Estimates, from a fitted model

compound | ML-estimated cell parameter c [Å]
CeGeNO2 (No. 193): 9.13
Pt0.85Pd0.15Te2 (No. 164): 7.02
I-42d BeCdTe2: 10.79
LiNF6 (No. 148): 13.76
P4/nmm LaAs0.8P0.2: 11.89
CsY(WO4)2 (No. 88): 13.10
Li7F3O2 (No. 139): 11.20
Cr3C9S22 (No. 147): 7.68
I-4m2 RbGe3: 11.18
PrSbIr (No. 109): 11.13
Zr2CO (No. 194): 11.19
P-3m1 BeSe3Pt2: 5.43
I4/mcm Ti4PdBi2: 5.09
ScV7F3 (No. 167): 9.38
HgCu3H6Cl2O6 (No. 166): 9.11
AuGaSr (No. 187): 5.66